# Approximate values from a learned model for possibly hypothetical materials (not first-principles results)

crystal & space group & method & elastic stiffness constant C33 [GPa] \\
\hline
HoCo4Al & P-6m2 & ML-r2SCAN meta-GGA & 252 \\
monoclinic In₂Pd₂Ba & No. 12 & ML-r2SCAN meta-GGA & 83 \\
Sr2RhZn & P21/m & ML-r2SCAN meta-GGA & 52 \\
tetragonal Ru₇YSb₂ & No. 139 & ML-r2SCAN meta-GGA & 223 \\
orthorhombic RhCoLa₂B₄ & No. 38 & ML-r2SCAN meta-GGA & 209 \\
trigonal Zn₂NiAs₂ & No. 164 & ML-r2SCAN meta-GGA & 137 \\
rhombohedral SnMg₂Li₆S₆ & No. 148 & ML-r2SCAN meta-GGA & 100 \\
hexagonal InZnCu₆ & No. 187 & ML-r2SCAN meta-GGA & 233 \\
tetragonal CuZn₄Sr₅ & No. 123 & ML-r2SCAN meta-GGA & 49 \\
BaHfAl2 & Cmcm & ML-r2SCAN meta-GGA & 93 \\
Hf2Pd3Al & P4mm & ML-r2SCAN meta-GGA & 263 \\
Be4In4TeAs4Se3 & P-1 & ML-r2SCAN+rVV10 & 97 \\
orthorhombic LiSbSeS & No. 62 & ML-r2SCAN+rVV10 & 46 \\
triclinic HgSb₂F₁₂ & No. 2 & ML-r2SCAN+rVV10 & 42 \\
monoclinic AlZnHf₄ & No. 12 & ML-r2SCAN meta-GGA & 192 \\
tetragonal TaCu₂Se₄ & No. 111 & ML-r2SCAN+rVV10 & 38 \\
Ti6Zn5Al & Cmmm & ML-r2SCAN meta-GGA & 158 \\
Ag2OsCl4F2 & C2/m & ML-r2SCAN+rVV10 & 42 \\
tetragonal Ni₃CoU₂Y₂K₂ & No. 115 & ML-r2SCAN meta-GGA & 47 \\
orthorhombic nickel(III) oxide & No. 43 & ML-r2SCAN meta-GGA & 278 \\
monoclinic Hg₂AgNa₃S₃O & No. 11 & ML-r2SCAN+rVV10 & 52 \\
hexagonal Ag₂Ge₂Bi₂Se₇ & No. 189 & ML-r2SCAN+rVV10 & 51 \\
triclinic Fr₄TeO₅ & No. 2 & ML-r2SCAN meta-GGA & 72 \\
hexagonal Co₈Fe₆ZnYSi₆ & No. 189 & ML-r2SCAN meta-GGA & 312 \\
monoclinic GaIn₃Ni₂ & No. 8 & ML-r2SCAN meta-GGA & 132 \\
orthorhombic PtHgVAl₃ & No. 66 & ML-r2SCAN meta-GGA & 186 \\
tetragonal BiSr₅P₂ & No. 140 & ML-r2SCAN+rVV10 & 62 \\
orthorhombic SnAg₂GeSe₄ & No. 31 & ML-r2SCAN+rVV10 & 57 \\
rhombohedral Au₉Cu₅Zn₄Mg₇Hf₄₂ & No. 166 & ML-r2SCAN meta-GGA & 200 \\
hexagonal KCs₃O & No. 194 & ML-r2SCAN meta-GGA & 14 \\
monoclinic CrAu₂F₇ & No. 15 & ML-r2SCAN+U & 81 \\
SrO3P & P4/nmm & ML-r2SCAN meta-GGA & 110 \\